# Values estimated by a neural network for materials that may not exist (not simulated directly)

ML-HSE06 + SOC predicts that the In0.25Al0.75Sb/MgS interface, strained to InAs (001) (remark: this method failed a lab check) has a CBO (second layer relative to the first layer) of -0.2 eV.
ML-HSE06 + SOC gives the Hg0.1875Zn0.8125S0.375Te0.625/GaAs0.1875Sb0.8125 interface, strained to GaAs (001) (remark: this method failed a lab check) a CBO (second layer relative to the first layer) of 0.1 eV.
ML-HSE06 + SOC predicts that In0.4375Ga0.5625As/In0.125Al0.875As0.625P0.375 on InP(001) (remark: this method failed a lab check) has a CBO (second layer relative to the first layer) of 0.5 eV.
ML-HSE06 + SOC gives the Mg0.125Zn0.875O/In0.125Al0.375Ga0.5N interface, strained to Al0.1875Ga0.8125N (0001) (remark: this method failed a lab check) a CBO (second layer relative to the first layer) of 0.2 eV.
ML-HSE06 + SOC gives the ZnS/Zn0.9375Mg0.0625S0.75Te0.25 interface, strained to In0.4375Ga0.5625P (001) (remark: this method failed a lab check) a CBO (second layer relative to the first layer) of 0.0 eV.
ML-HSE06 + SOC gives the In0.3125Ga0.6875As0.375Sb0.625/In0.625Al0.375As0.875Sb0.125 interface, strained to InAs (001) (remark: this method failed a lab check) a CBO (second layer relative to the first layer) of 0.0 eV.
ML-HSE06 + SOC predicts that the Zn0.25Cd0.75S0.875Se0.125/Hg0.6875Mg0.3125S interface, strained to GaP (110) (remark: this method failed a lab check) has a CBO (second layer relative to the first layer) of -0.6 eV.
ML-HSE06 + SOC gives the Zn0.3125Mg0.6875S/In0.3125Ga0.6875P interface, strained to GaAs (001) (remark: this method failed a lab check) a CBO (second layer relative to the first layer) of -0.2 eV.
ML-HSE06 + SOC predicts that Al0.9375Ga0.0625Sb/In0.6875Ga0.3125As0.5625P0.4375 on AlAs0.125Sb0.875(001) (remark: this method failed a lab check) has a CBO (second layer relative to the first layer) of -1.2 eV.
ML-HSE06 + SOC gives the Si0.125Ge0.875/Ge interface, strained to GaAs (110) (remark: this method failed a lab check) a CBO (second layer relative to the first layer) of 0.0 eV.
ML-HSE06 + SOC gives the In0.875Al0.0625Ga0.0625P/In0.3125Ga0.6875Sb interface, strained to InP (001) (remark: this method failed a lab check) a CBO (second layer relative to the first layer) of 0.3 eV.
ML-HSE06 + SOC gives Al0.5Ga0.5As/Si0.25Ge0.75 on In0.25Al0.75As(001) (remark: this method failed a lab check) a CBO (second layer relative to the first layer) of -0.4 eV.